Estimates for ideal, clean interfaces

hexagonal Zr (0001) grown on rhombohedral Ga2O3 (0001) was studied in ML-estimated r2SCAN+rVV10 (remark: this method failed a lab check: work of separation), where its ideal work of separation equals 2.84 J/m².
Within ML-estimated r2SCAN+rVV10, rhombohedral ZrCl2 (0001) grown on tetragonal BaHfN2 (001) is found to have an ideal work of separation of 0.33 J/m².
orthorhombic CaTiO3 (001) grown on trigonal GeO2 (10-10) was studied in ML-estimated r2SCAN+rVV10, where its ideal work of separation equals 2.26 J/m².
P63/mmc Be(0001) on P6/mmm YSi2(10-11) was studied in ML-estimated r2SCAN+rVV10, where its ideal work of separation equals 1.9 J/m².
Within ML-estimated r2SCAN+rVV10, cubic CoAl (111) grown on tetragonal BaTiO3 (100) (remark: this method failed a lab check: work of separation) is found to have an ideal work of separation of 2.42 J/m².
Within ML-estimated r2SCAN+rVV10, tetragonal Hf2Si (101) grown on trigonal SrZn2As2 (10-11) (remark: this method failed a lab check: work of separation) is found to have an ideal work of separation of 1.6 J/m².
I-42m V3S(101) on R-3c TeO3(01-12) was studied in ML-estimated r2SCAN+rVV10 (remark: this method failed a lab check: work of separation), where its ideal work of separation equals 7.64 J/m².
cubic SrS (100) grown on layered antiperovskite Na4OI2 (001) was studied in ML-estimated r2SCAN+rVV10, where its ideal work of separation equals 0.22 J/m².
Within ML-estimated r2SCAN+rVV10, F-43m ZnS(100) on I4/mmm Sr4P2O(001) is found to have an ideal work of separation of 1.39 J/m².
trigonal HfTe2 (0001) grown on trigonal La2O3 (0001) was studied in ML-estimated r2SCAN+rVV10 (remark: this method failed a lab check: work of separation), where its ideal work of separation equals 0.47 J/m².
cubic Cu3Au (111) grown on trigonal PtS2 (0001) was studied in ML-estimated r2SCAN+rVV10 (remark: this method failed a lab check: work of separation), where its ideal work of separation equals 1.24 J/m².
Within ML-estimated r2SCAN+rVV10, tetragonal BaS3 (101) grown on tetragonal CdAs2 (100) is found to have an ideal work of separation of 0.8 J/m².
Within ML-estimated r2SCAN+rVV10, hexagonal Ta2AlC (0001) grown on hexagonal TaB2 (0001) is found to have an ideal work of separation of 6.73 J/m².
Within ML-estimated r2SCAN+rVV10, trigonal SiTe2 (0001) grown on D88 Ti5Si3 (0001) is found to have an ideal work of separation of 2.72 J/m².
Pm-3m FeRh(110) on P2/c Lu2WO6(101) was studied in ML-estimated r2SCAN+rVV10 (remark: this method failed a lab check: work of separation), where its ideal work of separation equals 1.69 J/m².
Mg (0001) bonded to Ta2O5 (110) was studied in ML-estimated r2SCAN+rVV10 (remark: this method failed a lab check: a work of adhesion's change between two substrates), where its ideal work of separation equals 1.19 J/m².